Estimates, from a fitted model

For each compound: ML-estimated Vickers hardness H_V [GPa]; ML-estimated enthalpy of formation [eV/at.]; ML-estimated characteristic Debye temperature [K]; ML-estimated melting point [K]
EuCu2Si0.1Ge1.9, 3.9 -0.47 276 1346
Y5Ru4, 3.4 -0.34 254 1530
Fe6Ni7 [#166], 1.7 -0.07 428 1648
Y3Ge4Pd4 [#71], 6.0 -0.96 301 1675
Al1.38V0.62Fe2, 6.8 -0.29 580 1621
Ni0.4Mn0.02Fe0.38Ti0.2, 4.0 -0.28 423 1471
F, 0.52 -0.22 157 78.0
CuAlSnSe4, 2.8 -0.64 231 1152
VNb4C5, 32 -0.66 787 3302
Ge12Rh, 5.3 -0.06 326 770
Ce2V2In3Sb9, 3.0 -0.49 192 1120
Hf0.95Zr0.05O0.94, 16 -2.81 409 2794
KV3F16, 1.8 -2.78 247 398
Hf3C2Ge, 4.7 -1.00 445 2913
Zr2Al0.41Sb0.59C, 4.8 -0.94 454 2472
SrLuAgS3, 2.3 -1.81 255 1581
HgB2As2O9, 5.1 -1.73 360 1019
AlSi2 [#180], 6.2 0.02 541 1002
V0.94P0.06CrMoO7, 5.5 -2.19 388 1390
ScRh3B0.35C0.65, 6.9 -0.67 395 1804
SbO, 3.0 -1.20 255 1057
TiPt12, 1.7 -0.21 248 1843
Fe2Ir [#194], 4.1 -0.08 356 1861
Yb4NiB13, 20 -0.55 552 2289
MnP2, 12 -0.46 709 1405
Cu2Cd0.48Mn0.52SnS4, 2.5 -0.56 263 1132
Gd2Si2Ge3O13, 9 -2.83 480 1633
Na3Ca3GdGaP5, 3.8 -1.03 335 1445
PtSn0.85P0.1188Si0.0012Nb0.035, 5.2 -0.52 215 1314
TiYZr, 1.7 -0.05 264 1578
HfNbMoTiVC5, 27 -0.68 681 2775
BaGeSe3, 1.9 -1.22 183 1164